amorphous Si33Mg31Al29Ta7 oxide was studied in an ML model of a learned potential, where its mass density (ρ) equals 3.14 g/cm^3.
Within an ML model of a learned potential, amorphous As39Te11Ga17Se33 is found to have a mass density (ρ) of 4.72 g/cm^3.
Within an ML model of a learned potential, amorphous Si$_{0.89}$Mg$_{0.11}$O$_{0.965}$N$_{0.617}$ is found to have a mass density (ρ) of 2.66 g/cm^3.
Within an ML model of a learned potential, amorphous 84.4SiO$_{2}$·15.6La$_{2}$O$_{3}$ is found to have a mass density (ρ) of 3.38 g/cm^3.
Within an ML model of a learned potential, amorphous Si75Ta16Ti9 oxide is found to have a mass density (ρ) of 3.02 g/cm^3.
amorphous As$_{50}$Se$_{50}$ was studied in an ML model of a learned potential, where its mass density (ρ) equals 4.28 g/cm^3.
Within an ML model of a learned potential, amorphous Ga$_{12}$Sb$_{13}$Te$_{23}$Se$_{52}$ is found to have a mass density (ρ) of 5.11 g/cm^3.
amorphous Si90Sc10 oxide was studied in an ML model of a learned potential, where its mass density (ρ) equals 2.27 g/cm^3.
Within an ML model of a learned potential, amorphous 57SiO$_{2}$·24.5Ta$_{2}$O$_{5}$·7.9Y$_{2}$O$_{3}$·10.6TiO$_{2}$ is found to have a mass density (ρ) of 4.53 g/cm^3.
Within an ML model of a learned potential, amorphous Ga$_{24}$Sb$_{14}$Te$_{62}$ is found to have a mass density (ρ) of 5.46 g/cm^3.
amorphous 23.6Al$_{2}$O$_{3}$·43.2SiO$_{2}$·11.5Sc$_{2}$O$_{3}$·21.6SrO was studied in an ML model of a learned potential, where its mass density (ρ) equals 3.10 g/cm^3.
Within an ML model of a learned potential, amorphous 77.3SiO$_{2}$·22.7La$_{2}$O$_{3}$ is found to have a mass density (ρ) of 3.90 g/cm^3.
Within an ML model of a learned potential, amorphous 39SrO·38TiO$_{2}$·23SiO$_{2}$ is found to have a mass density (ρ) of 3.93 g/cm^3.
Within an ML model of a learned potential, amorphous Ga$_{17}$As$_{12}$Sb$_{17}$S$_{54}$ is found to have a mass density (ρ) of 3.84 g/cm^3.
Within an ML model of a learned potential, amorphous Ga12Ge9S79 is found to have a mass density (ρ) of 2.42 g/cm^3.
Within an ML model of a learned potential, amorphous Si$_{0.61}$Mg$_{0.39}$O$_{1.211}$N$_{0.266}$ is found to have a mass density (ρ) of 2.66 g/cm^3.